| Crystal | Functional | Remark | Hole barrier from the first layer into the second [eV] |
|---|---|---|---|
| BiGaO3–CaHfO3 heterointerface on KTaO3(001) | an ML model of a dielectric-dependent hybrid + spin-orbit coupling | this method failed a lab check | 1.2 |
| Ba0.5Sr0.5Zr0.25Ge0.75O3–KNbO3 heterointerface on LaAl0.25Sc0.75O3(001) | an ML model of a dielectric-dependent hybrid + spin-orbit coupling | this method failed a lab check | 0.0 |
| β-Al0.75In0.5Ga0.75O3/β-Al1.5In0.5O3 on β-Al1.5Ga0.5O3(−201) | an ML model of a dielectric-dependent hybrid + spin-orbit coupling | this method failed a lab check | 0.4 |
| β-Ga1.25Al0.75O3–β-Ga0.5Al1.5O3 heterointerface on β-AlIn0.25Ga0.75O3(−201) | an ML model of a dielectric-dependent hybrid + spin-orbit coupling | this method failed a lab check | 0.3 |
| Pb0.5Ba0.5ZrO3–Ag0.5K0.5TaO3 heterointerface on PbTiO3(001) | an ML model of a dielectric-dependent hybrid + spin-orbit coupling | this method failed a lab check | 0.6 |
| AgNbO3–KTaO3 heterointerface on BaTiO3(001) | an ML model of a dielectric-dependent hybrid + spin-orbit coupling | this method failed a lab check | 0.9 |
| LaSc0.25Ga0.75O3–AgNbO3 heterointerface on AgNbO3(001) | an ML model of a dielectric-dependent hybrid + spin-orbit coupling | this method failed a lab check | -0.9 |
| SrTi0.25Zr0.75O3–Pb0.5Ba0.5HfO3 heterointerface on LaScO3(001) | an ML model of a dielectric-dependent hybrid + spin-orbit coupling | this method failed a lab check | -0.7 |
| NaSb0.25Nb0.75O3–CaSnO3 heterointerface on KTaO3(001) | an ML model of a dielectric-dependent hybrid + spin-orbit coupling | this method failed a lab check | 0.6 |
| PbTi0.5Sn0.5O3–KNb0.75Ta0.25O3 heterointerface on PbHfO3(001) | an ML model of a dielectric-dependent hybrid + spin-orbit coupling | this method failed a lab check | 0.5 |
| β-Ga0.75Al1.25O3–β-Ga2O3 heterointerface on β-Al1.5Ga0.5O3(001) | an ML model of a dielectric-dependent hybrid + spin-orbit coupling | this method failed a lab check | -0.2 |
| β-AlIn0.25Ga0.75O3/β-Al0.5In0.25Ga1.25O3 on β-Al0.25Ga1.75O3(010) | an ML model of a dielectric-dependent hybrid + spin-orbit coupling | this method failed a lab check | -0.2 |
| LaY0.5Sc0.5O3–SrTi0.75Zr0.25O3 heterointerface on SrZrO3(001) | an ML model of a dielectric-dependent hybrid + spin-orbit coupling | this method failed a lab check | -0.3 |
| YScO3/Ba0.5Pb0.5Zr0.5Sn0.5O3 on KTaO3(001) | an ML model of a dielectric-dependent hybrid + spin-orbit coupling | this method failed a lab check | -0.3 |
| PbHf0.75Zr0.25O3–LaLuO3 heterointerface on Ba0.5Pb0.5Zr0.5Sn0.5O3(001) | an ML model of a dielectric-dependent hybrid + spin-orbit coupling | this method failed a lab check | 0.3 |
| NaSbO3–KTaO3 heterointerface on NaTa0.25Sb0.75O3(001) | an ML model of a dielectric-dependent hybrid + spin-orbit coupling | this method failed a lab check | -0.7 |
| La0.5Bi0.5Sc0.5Y0.5O3/SrZr0.75Hf0.25O3 on LaInO3(001) | an ML model of a dielectric-dependent hybrid + spin-orbit coupling | this method failed a lab check | 1.1 |
| β-Ga1.25Al0.75O3–β-AlGa0.5In0.5O3 heterointerface on β-Ga2O3(−201) | an ML model of a dielectric-dependent hybrid + spin-orbit coupling | this method failed a lab check | -0.3 |
| Y0.5La0.5InO3–SrGeO3 heterointerface on NaSbO3(001) | an ML model of a dielectric-dependent hybrid + spin-orbit coupling | this method failed a lab check | 0.3 |
| β-AlGa0.75In0.25O3–β-Al0.25In0.5Ga1.25O3 heterointerface on β-Al0.5Ga1.5O3(−201) | an ML model of a dielectric-dependent hybrid + spin-orbit coupling | this method failed a lab check | -0.4 |
| Ca0.5Pb0.5Zr0.5Hf0.5O3/LaScO3 on Ba0.5Pb0.5Hf0.25Sn0.75O3(001) | an ML model of a dielectric-dependent hybrid + spin-orbit coupling | this method failed a lab check | 0.9 |
| β-AlGaO3/β-AlIn0.5Ga0.5O3 on β-Al0.5In0.25Ga1.25O3(−201) | an ML model of a dielectric-dependent hybrid + spin-orbit coupling | this method failed a lab check | -0.4 |
| AgTaO3/KTaO3 on MgTiO3(001) | an ML model of a dielectric-dependent hybrid + spin-orbit coupling | this method failed a lab check | 0.9 |
| β-Al1.25In0.5Ga0.25O3/β-Ga2O3 on β-Al1.25Ga0.75O3(001) | an ML model of a dielectric-dependent hybrid + spin-orbit coupling | this method failed a lab check | 0.0 |
| β-Al1.25In0.5Ga0.25O3–β-Al0.25In0.5Ga1.25O3 heterointerface on β-Ga2O3(−201) | an ML model of a dielectric-dependent hybrid + spin-orbit coupling | this method failed a lab check | -0.3 |
| β-Al1.5In0.25Ga0.25O3–β-In0.25Al0.75GaO3 heterointerface on β-Al0.5Ga1.5O3(001) | an ML model of a dielectric-dependent hybrid + spin-orbit coupling | this method failed a lab check | -0.3 |
| β-Ga0.5Al1.5O3–β-Al0.5In0.25Ga1.25O3 heterointerface on β-AlInO3(010) | an ML model of a dielectric-dependent hybrid + spin-orbit coupling | this method failed a lab check | -0.2 |
| LaSc0.75Lu0.25O3/YScO3 on KTa0.75Nb0.25O3(001) | an ML model of a dielectric-dependent hybrid + spin-orbit coupling | this method failed a lab check | 0.2 |
| β-Al1.25Ga0.75O3/β-In0.25Ga1.75O3 on β-Al1.25Ga0.75O3(−201) | an ML model of a dielectric-dependent hybrid + spin-orbit coupling | this method failed a lab check | -0.5 |
| β-Al1.25Bi0.5Ga0.25O3–β-AlGaO3 heterointerface on β-Ga2O3(001) | an ML model of a dielectric-dependent hybrid + spin-orbit coupling | this method failed a lab check | 0.5 |
| Sr0.5Ba0.5TiO3–Bi0.5La0.5GaO3 heterointerface on Ba0.5Ca0.5Sn0.75Ti0.25O3(001) | an ML model of a dielectric-dependent hybrid + spin-orbit coupling | this method failed a lab check | -0.3 |
| PbTiO3–Ba0.5Pb0.5Sn0.25Ti0.75O3 heterointerface on KTaO3(001) | an ML model of a dielectric-dependent hybrid + spin-orbit coupling | this method failed a lab check | 0.5 |